Within ML-HSE06 + spin-orbit coupling, the interface of InGaAs (In content 68.75%) with ZnSTe (Te content 62.5%) grown on InP(110) (remark: this method failed a lab check) is found to have a valence band discontinuity ΔEv (positive if higher in the first layer) of 0.40 eV. Within ML-HSE06 + spin-orbit coupling, the interface of InGaAs (In content 43.75%) with InP grown on GaAs(001) (remark: this method failed a lab check) is found to have a valence band discontinuity ΔEv (positive if higher in the first layer) of 0.45 eV.